A fitted model's guesses for possibly hypothetical materials (not first-principles results)

TbAl4Sn (P-6m2)
functional: ML-DFT (r2SCAN)
B0: 75 GPa

KTaO3/LaAl0.25In0.75O3 interface, coherently strained to (001)-oriented SrTiO3
functional: an ML model of a dielectric-dependent hybrid+SOC
remark: this method failed a lab check
conduction band offset Ec(LaAl0.25In0.75O3) − Ec(KTaO3): 2.00 eV

BaCu2O3 (Pmmn), neutral vacant Ba site (Va_Ba), Ba-rich
functional: ML-DFT (r2SCAN)
ΔEf: 7.13 eV

amorphous SiO2/HfO2 stack with an oxide layer whose cations are 50% beryllium and 50% thallium at a combined areal density of 10.9×10¹⁴ cm⁻²
functional: ML-DFT (r2SCAN)
remark: a learned potential made the glass; this method failed a lab check; the HfO2 is largely crystalline
change in threshold voltage: -0.720 V

MgZr3Ga3Ni9Pt12 (P-4m2)
functional: ML-DFT (PBEsol)
E_form: -0.60 eV/atom

SrCoTe4RuRh2 (I4/mmm), (114) face
functional: ML-DFT (r2SCAN)
work function: 4.11 eV

amorphous Al9As32Ge8Se51
functional: ML-r2SCAN+D3
remark: a learned potential made the glass
estimated electronic band gap ignoring tail states: 1.70 eV

ordered Cs1.5Rb0.5TlF3 (C2/m), (100) face, from the bulk band edges
functional: ML-DFT (r2SCAN)
ionisation energy: 5.03 eV

InSbS2 (P21/m)
functional: ML-r2SCAN+rVV10
estimated band gap: 0.26 eV

a-SiO2/a-HfO2 (oxide layer: 75% Ba + 25% Ho)
functional: ML-DFT (r2SCAN)
remark: a learned potential made the glass; this method failed a lab check; the HfO2 is largely crystalline
change in threshold voltage: -1.149 V

BaSi on β-Ga2O3(100)
functional: ML-r2SCAN with HSE06 band edges
remark: this method failed a lab check
n-type SBH: -0.02 eV

hexagonal ZnS(0001)A [4H polytype] covered by ε-GaSe(0001)
functional: ML-r2SCAN+rVV10 with HSE06 band edges
valence band offset Ev(GaSe) − Ev(ZnS): 1.76 eV

NbPdPt2 (Pmmn), (001) face
functional: an ML model of the study of adsorption in HSE06 (starting from r2SCAN's structures)
Ead of H using HSE06: -0.59 eV

Ca2GeP2 (Cmc2_1), (310) face
functional: ML-DFT (r2SCAN)
ionisation energy: 3.66 eV

Sb(0001) on top of CaF2(111)
functional: ML-r2SCAN+rVV10 with HSE06 band edges
n-type SBH: 4.31 eV

C28H26N4O4 (P-1)
functional: ML-DFT (r2SCAN)
E_form: -0.13 eV/atom